Machine-learning estimates, not calculations

With ML-r2SCAN+rVV10, we obtain for β-W(110)/rhombohedral GaBO3(10-11) (remark: this method failed a lab check: work of separation) a W_sep of 2.04 J m-2.

With ML-r2SCAN+rVV10, we obtain for a Ce(001)/La-terminated La2SiO5(010) stack (remark: this method failed a lab check: a work of adhesion's change between two substrates) a W_sep of 1.45 J m-2.

With ML-r2SCAN+rVV10, we obtain for Pm-3m NdZn(111) on I4/mmm Ca4As2O(101) (remark: this method failed a lab check: work of separation) a W_sep of 1.45 J m-2.

Calculations on hexagonal Hf3Al3C5(0001)/cubic NiAl(111) with ML-r2SCAN+rVV10 yield a W_sep of 3.28 J m-2.

With ML-r2SCAN+rVV10, we obtain for vacancy-ordered double perovskite Cs2ZrCl6(110)/rhombohedral RbTmO2(10-14) a W_sep of 0.33 J m-2.

With ML-r2SCAN+rVV10, we obtain for Fm-3m Pt(110) on Fd-3m HfW2(110) a W_sep of 7.21 J m-2.

With ML-r2SCAN+rVV10, we obtain for a RuAl(110)/SrMoO3(110) stack (remark: this method has passed no lab check, and failed one on pairs that react) a W_sep of 2.09 J m-2.

With ML-r2SCAN+rVV10, we obtain for fcc Ni(111)/cubic Nb3Ge(100) a W_sep of 3.94 J m-2.

With ML-r2SCAN+rVV10, we obtain for cubic ScAuSn(110)/cubic Cu3NbSe4(110) a W_sep of 1.23 J m-2.

Calculations on a Ce(001)/NiSi(011) stack with ML-r2SCAN+rVV10 (remark: this method has passed no lab check, and failed one on pairs that react) yield a W_sep of 3.34 J m-2.

With ML-r2SCAN+rVV10, we obtain for cubic ZrO2(110)/orthorhombic TlF(100) a W_sep of 0.68 J m-2.

Calculations on Fd-3m ScNi2(110) on Pm-3m Ti3AlN(100) with ML-r2SCAN+rVV10 yield a W_sep of 3.8 J m-2.

With ML-r2SCAN+rVV10, we obtain for Pm-3m ZrIr3(111) on Fd-3m MgCu2(111) a W_sep of 4.02 J m-2.

With ML-r2SCAN+rVV10, we obtain for wurtz-stannite Cu2MgSiS4(010)/orthorhombic Cd2GeAs4(100) a W_sep of 0.61 J m-2.

Calculations on fcc Ni(110)/monoclinic LaTaO4(100) with ML-r2SCAN+rVV10 (remark: this method failed a lab check: work of separation) yield a W_sep of 1.16 J m-2.

Calculations on pyrite-type PdAs2(110)/hexagonal ScB2(11-20) with ML-r2SCAN+rVV10 yield a W_sep of 2.37 J m-2.

Calculations on bcc Li(111)/columbite MgNb2O6(100) with ML-r2SCAN+rVV10 (remark: this method failed a lab check: work of separation) yield a W_sep of 2.1 J m-2.

With ML-r2SCAN+rVV10, we obtain for cubic CoSi2(110)/cubic Xe(111) (remark: this method failed a lab check: work of separation) a W_sep of 0.25 J m-2.

Calculations on a Be(0001)/WSi2(101) stack with ML-r2SCAN+rVV10 (remark: this method has passed no lab check, and failed one on pairs that react) yield a W_sep of 2.84 J m-2.

Calculations on trigonal AgScSe2(0001)/tetragonal SrMoO4(112) with ML-r2SCAN+rVV10 yield a W_sep of 0.52 J m-2.

Calculations on Pbcn FeAl3Si2(001) on Fm-3m TaC(100) with ML-r2SCAN+rVV10 yield a W_sep of 2.49 J m-2.

With ML-r2SCAN+rVV10, we obtain for an AgMg(110)/C54-type TiSi2(010) stack (remark: this method has passed no lab check, and failed one on pairs that react) a W_sep of 1.99 J m-2.

Calculations on La(111) on Sr-ended SrZrO3(101) (orthorhombic perovskite structure) with ML-r2SCAN+rVV10 (remark: this method failed a lab check: a work of adhesion's change between two substrates) yield a W_sep of 1.29 J m-2.

Calculations on rhombohedral As(0001)/L12 NbIr3(100) with ML-r2SCAN+rVV10 yield a W_sep of 2.87 J m-2.